A fitted model's guesses for materials that may not exist (not first-principles results).

## InSiP3 (space group Pnma, no. 62), O_P defect
ML-r²SCAN with HSE06 band edges results
remark: further charges may be stable
acceptor ionization energy (-/0): 0.4 eV

## NaGa2Hf2N5 (space group P6_3mc, no. 186), C_N defect
ML-r²SCAN with HSE06 band edges results
remark: further charges may be stable
acceptor ionization energy (-/0): 0.5 eV

## InGa2As3 (space group Cc), Sn on Ga's site
ML-r²SCAN+rVV10 with HSE06 band edges results
remark: further charges may be stable
acceptor ionization energy (-/0): 1.4 eV

## BaTiO3 (space group R3m), Ca on Ba's site
ML-DD-RSH-CAM results
remark: further charges may be stable
acceptor ionization energy (-/0): 4.5 eV

## KAg2YSi6O15 (space group Imma, no. 74), Zn_O defect
ML-r²SCAN with HSE06 band edges results
remark: further charges may be stable
acceptor ionization energy (-/0): 3.2 eV

## Cs3CaHg2F9 (space group P-3m1, no. 164), Li_Ca defect
ML-HSE results
remark: further charges may be stable
acceptor ionization energy (-/0): 0.6 eV

## Sc2O2Te (space group I4/mmm), Cl on Te's site
ML-HSE results
remark: further charges may be stable
acceptor ionization energy (-/0): 1.1 eV

## ordered GaAs0.25P0.75 (space group P-43m, no. 215), Ta_Ga defect
ML-r²SCAN with HSE06 band edges results
remark: further charges may be stable
acceptor ionization energy (-/0): 1.8 eV

## BaMoO4 (space group I4_1/a, no. 88), Cr_Mo defect
ML-r²SCAN with HSE06 band edges results
remark: further charges may be stable
acceptor ionization energy (-/0): 3.8 eV

## Zn2GeSiN4 (space group I-4, no. 82), Li_Zn defect
ML-DD-RSH-CAM results
remark: further charges may be stable
acceptor ionization energy (-/0): 1.1 eV

## Y2O3 (space group P-3m1, no. 164), Cu_Y defect
ML-r²SCAN with HSE06 band edges results
remark: further charges may be stable
acceptor ionization energy (-/0): 2.0 eV

## ZnGa2GeN4 (space group I-42m, no. 121), Fe_Zn defect
ML-r²SCAN with HSE06 band edges results
remark: further charges may be stable
acceptor ionization energy (-/0): 3.5 eV

## Cu2CdSiTe4 (space group I-42m, no. 121), Al_Si defect
ML-HSE results
remark: further charges may be stable
acceptor ionization energy (-/0): 0.0 eV

## SiO2 (space group C222_1, no. 20), N_O defect
ML-HSE results
remark: further charges may be stable
acceptor ionization energy (-/0): 3.7 eV

## Ta2Pt3Se8 (space group Pbam, no. 55), I_Se defect
ML-HSE results
remark: further charges may be stable
acceptor ionization energy (-/0): 1.3 eV

## CdGa4P4S (space group R3m), Zn on Ga's site
ML-r²SCAN with HSE06 band edges results
remark: further charges may be stable
acceptor ionization energy (-/0): 0.1 eV

## Sr2ZnBiP (space group P2_1/m, no. 11), La_Bi defect
ML-r²SCAN+rVV10 with HSE06 band edges results
remark: further charges may be stable
acceptor ionization energy (-/0): 0.4 eV

## TlLuTe2 (space group R-3m, no. 166), Lu-site vanadium
ML-DD-RSH-CAM results
remark: further charges may be stable
acceptor ionization energy (-/0): 0.1 eV

## BaCdTe2 (space group C222_1, no. 20), V_Cd defect
ML-HSE results
remark: further charges may be stable
acceptor ionization energy (-/0): 0.4 eV

## Cu2GeSiSe4 (space group Pmn2_1, no. 31), Cu_Ge defect
ML-r²SCAN with HSE06 band edges results
remark: further charges may be stable
acceptor ionization energy (-/0): 0.0 eV

## Ni2ZnSiS4 (space group Pc, no. 7), Zr_Zn defect
ML-HSE results
remark: further charges may be stable
acceptor ionization energy (-/0): 1.7 eV

## K6Si2O7 (space group P2_1/c, no. 14), N_Si defect
ML-HSE results
remark: further charges may be stable
acceptor ionization energy (-/0): 3.5 eV

## Zr3N4 (space group I-43d), Cr on Zr's site
ML-r²SCAN with HSE06 band edges results
remark: further charges may be stable
acceptor ionization energy (-/0): 0.6 eV

## In2O3 (space group R-3c), Mg on In's site
ML-HSE results
remark: further charges may be stable
acceptor ionization energy (-/0): 0.7 eV

## AgInTeS (space group Cc, no. 9), N_S defect
ML-r²SCAN+rVV10 with HSE06 band edges results
remark: further charges may be stable
acceptor ionization energy (-/0): 0.2 eV

## Cs3IO5 (space group Cmcm, no. 63), N_O defect
ML-DD-RSH-CAM results
remark: further charges may be stable
acceptor ionization energy (-/0): 4.9 eV

## chalcopyrite-type LiPN2, V_N defect
ML-HSE results
remark: further charges may be stable
acceptor ionization energy (-/0): 3.8 eV

## Ca5Ga6O14 (space group Cmc21), Cl on O's site
ML-r²SCAN with HSE06 band edges results
remark: further charges may be stable
acceptor ionization energy (-/0): 4.3 eV

## SnS (space group Pnma, no. 62), N_S defect
ML-r²SCAN+rVV10 with HSE06 band edges results
remark: further charges may be stable
acceptor ionization energy (-/0): 0.0 eV

## Hg2O(CN2) (space group Pccn), Hg on N's site
ML-r²SCAN with HSE06 band edges results
remark: further charges may be stable
acceptor ionization energy (-/0): 1.6 eV

## Al2Sn(BO3)2F2 (space group I4_1/amd, no. 141), In_Sn defect
ML-r²SCAN with HSE06 band edges results
remark: further charges may be stable
acceptor ionization energy (-/0): 2.4 eV

## Ag2CdO4 (space group I4_1/a, no. 88), Cl_O defect
ML-r²SCAN with HSE06 band edges results
remark: further charges may be stable
acceptor ionization energy (-/0): 2.1 eV